Properties predicted by machine learning for possibly hypothetical materials (not calculations):

1. BaSrMgF6 (barium strontium magnesium fluoride) (Pbca): ML-r2SCAN 13 component of the elastic stiffness tensor in Voigt notation 47 GPa
2. C2H8N4O4Se (P-1): ML-r2SCAN+rVV10 13 component of the elastic stiffness tensor in Voigt notation 16 GPa
3. Sc-Ni-Zn compound Sc2Ni2Zn (C2/c): ML-r2SCAN 13 component of the elastic stiffness tensor in Voigt notation 89 GPa
4. Y4In2O (yttrium indium oxide) (P21/m): ML-r2SCAN 13 component of the elastic stiffness tensor in Voigt notation 37 GPa
5. Ca4Zn2NiAg2Au9 (R-3m): ML-r2SCAN 13 component of the elastic stiffness tensor in Voigt notation 67 GPa
6. Sc-Zn-Ga compound Sc4Zn3Ga4 (P2/m): ML-r2SCAN 13 component of the elastic stiffness tensor in Voigt notation 49 GPa
7. Cd-Au compound Cd3Au (Cmcm): ML-r2SCAN 13 component of the elastic stiffness tensor in Voigt notation 57 GPa
8. dicalcium ruthenate (Ca2RuO4) (I41/acd): ML-r2SCAN 13 component of the elastic stiffness tensor in Voigt notation 100 GPa
9. ordered LaGe0.5Si0.5 (P21/m): ML-r2SCAN 13 component of the elastic stiffness tensor in Voigt notation 41 GPa
10. Sc9GaFe2 (P4/mmm): ML-r2SCAN 13 component of the elastic stiffness tensor in Voigt notation 46 GPa
11. Cu3Pd10Au2 (P-4m2): ML-r2SCAN 13 component of the elastic stiffness tensor in Voigt notation 151 GPa
12. In3Bi2Se (indium bismuth selenide) (C2/m): ML-r2SCAN+rVV10 13 component of the elastic stiffness tensor in Voigt notation 31 GPa
13. Ca-Re-Ni-Ir compound Ca2Re14Ni3Ir2 (P1): ML-r2SCAN 13 component of the elastic stiffness tensor in Voigt notation 166 GPa
14. Pr4Mn3CoTe4O24 (P312): ML-r2SCAN 13 component of the elastic stiffness tensor in Voigt notation 94 GPa
15. CeAs5 (cerium arsenide) (P21/m): ML-r2SCAN 13 component of the elastic stiffness tensor in Voigt notation 29 GPa
16. NdIn5SnPt2Rh4 (P4): ML-r2SCAN 13 component of the elastic stiffness tensor in Voigt notation 110 GPa
17. Sr4AlPd5 (P4/mmm): ML-r2SCAN 13 component of the elastic stiffness tensor in Voigt notation 39 GPa
18. TiVSiO4 (Cm): ML-r2SCAN 13 component of the elastic stiffness tensor in Voigt notation 117 GPa
19. LaMg3As3 (lanthanum magnesium arsenide) (R-3): ML-r2SCAN+rVV10 13 component of the elastic stiffness tensor in Voigt notation 30 GPa
20. Ti-Nb-Ru compound Ti4NbRu5 (P4/mmm): ML-r2SCAN 13 component of the elastic stiffness tensor in Voigt notation 141 GPa
21. K2SbAsS4 (Pc): ML-r2SCAN 13 component of the elastic stiffness tensor in Voigt notation 12 GPa
22. Pb3SeS2 (I4/mmm): ML-r2SCAN 13 component of the elastic stiffness tensor in Voigt notation 25 GPa
23. Co3O5F (Pmn21): ML-r2SCAN+U 13 component of the elastic stiffness tensor in Voigt notation 129 GPa
24. CaHf2TiCu3O8 (Cmcm): ML-r2SCAN+U 13 component of the elastic stiffness tensor in Voigt notation 98 GPa
25. La-Pd-Al compound LaPd2Al2 (P4/nmm): ML-r2SCAN 13 component of the elastic stiffness tensor in Voigt notation 97 GPa
26. Sc2PtGe (scandium platinum germanide) (P21/m): ML-r2SCAN 13 component of the elastic stiffness tensor in Voigt notation 74 GPa
27. Mn-Ru-V compound MnRuV2 (I4/mmm): ML-r2SCAN 13 component of the elastic stiffness tensor in Voigt notation 110 GPa
28. Y3Rh2Ag2Si4 (yttrium rhodium silver silicide) (Immm): ML-r2SCAN 13 component of the elastic stiffness tensor in Voigt notation 78 GPa
29. Pd15As2 (R-3): ML-r2SCAN 13 component of the elastic stiffness tensor in Voigt notation 139 GPa
30. WOsGe4 (tungsten osmium germanide) (P-6m2): ML-r2SCAN 13 component of the elastic stiffness tensor in Voigt notation 100 GPa
31. Fe-In-Bi compound Fe2In3Bi2 (P-1): ML-r2SCAN 13 component of the elastic stiffness tensor in Voigt notation 33 GPa
32. Ga-Ni-Sn compound Ga2Ni2Sn (P42/mnm): ML-r2SCAN 13 component of the elastic stiffness tensor in Voigt notation 87 GPa